At the ML-r²SCAN level, orthorhombic Ti<sub>28</sub>In<sub>7</sub>Co<sub>7</sub>Ir<sub>12</sub> [Pmm2] shows a shear modulus of 78 GPa.
At the ML-r²SCAN level, tetragonal Hf<sub>2</sub>Fe<sub>3</sub>Co<sub>2</sub>Si<sub>7</sub> [I4/mmm] shows a bulk modulus of 205 GPa.
According to ML-r²SCAN, orthorhombic Fe<sub>2</sub>ScTe<sub>2</sub> [Pca2<sub>1</sub>] has a plasma frequency of 1.02 eV.
At the ML-r²SCAN level, SiAg15Ge2O12 [Cc] shows a formation energy of -0.78 eV per atom.
According to ML-r²SCAN+rVV10 with HSE06 band edges, a Se monovacancy in orthorhombic Cd<sub>2</sub>ZnSe<sub>2</sub>O [Cmc2<sub>1</sub>] (Δμ at the growth limit of lowest defect ΔH<sub>f</sub>) (remark: further charges may be stable) has a formation energy with Fermi level in mid gap of 0.47 eV.
According to ML-r²SCAN, Si at infinite dilution in body-centered cubic Mo has a heat of solution from its element of -0.54 eV.
At the ML-r²SCAN with HSE06's shift level, a-Sr<sub>0.55</sub>Nb<sub>0.32</sub>Si<sub>0.13</sub>O<sub>0.644</sub>N<sub>0.644</sub> (remark: a learned potential made the glass; this method failed a lab check) shows an estimated Tauc gap of 3.34 eV.
According to ML-r²SCAN+rVV10, C3H4CdClN3S [P21/c] has a hole mass of 5.8 m_e.
According to ML-r²SCAN+rVV10, TaMnNbGeF14 [P1] (at 300 K) has an isotopically pure lattice thermal conductivity of 0.72 W/(m K).
According to ML-r²SCAN, a-SiO<sub>2</sub>/(Zr,Ac)O<sub>x</sub>/a-HfO<sub>2</sub> (Zr:Ac = 75:25 in the interlayer) (remark: a learned potential made the glass; this method failed a lab check; the HfO2 is largely crystalline) has a threshold shift of -0.268 V.
According to ML-r²SCAN+rVV10, the chromium(110)/tin diselenide monolayer junction has a unrelaxed work of separation of 6.41 J/m².
According to ML-r²SCAN, a-(HfO<sub>2</sub>)<sub>0.56</sub>(ZrO<sub>2</sub>)<sub>0.26</sub>(TiO<sub>2</sub>)<sub>0.18</sub> (remark: a learned potential made the glass) has a static dielectric constant of 21.8.
According to ML-r²SCAN+rVV10 with HSE06 band edges, silicon carbide (110) (F-43m)/strontium pyroniobate (010) (Cmc2<sub>1</sub>) has a valence offset (film less substrate) of 2.74 eV.
At the ML-r²SCAN+rVV10 level, a-Ge0.87Al0.13OxNy (N/(N+O) = 0.33) (remark: a learned potential made the glass) shows a formation energy of -1.36 eV/atom.
According to ML-r²SCAN, triclinic Na<sub>13</sub>Co<sub>11</sub>N<sub>12</sub> [P1] has a bulk modulus of 55 GPa.
According to ML-r²SCAN with HSE06 band edges, the H-terminated diamond(111)/HfRh<sub>3</sub> interface (remark: this method failed a lab check) has an electron barrier of 4.44 eV.
According to ML-r²SCAN+rVV10, without spin-orbit coupling, averaged at 300 K, over all directions, ScGa2S4 [P4/nnc] has a mean hole mass of 2.19 mₑ.
According to ML-r²SCAN+D3, amorphous Ga16As17S8Se59 (remark: a learned potential made the glass) has a formation energy of -0.24 eV/atom.
At the ML-r²SCAN level, a (210)-oriented surface of cubic NaCa<sub>9</sub>NbSb<sub>3</sub>N<sub>5</sub> [Pm-3m] (from the bulk band edges) shows an ionization energy of 2.83 eV.
At the ML-r²SCAN, quasi-harmonic to first order level, orthorhombic Zr<sub>3</sub>Mn<sub>2</sub>Ga<sub>6</sub> [Pmmn] shows a mean linear thermal expansion at 300 K by r2SCAN of 12.1 10⁻⁶/K.
According to ML-r²SCAN, the (112) surface of Pr2GeS [P4/mmm] has a surface energy of 0.82 J/m².
At the ML-r²SCAN level, the (0001) surface of AgZn4Al7 [P-3m1] shows a surface energy of 0.73 J/m².
At the ML model of the study of adsorption in HSE06+D4 (starting from r²SCAN's structures) level, the (100) surface of MoNb3C4 [Pm-3m] shows an adsorption energy of O by HSE06+D4 of 0.02 eV.
At the ML-HSE06 + SOC level, the indium arsenide/In<sub>0.6875</sub>Al<sub>0.125</sub>Ga<sub>0.1875</sub>As interface, (001) orientation, at the in-plane lattice constant of GaSb (remark: this method failed a lab check) shows a hole barrier from the first layer into the second of -0.04 eV.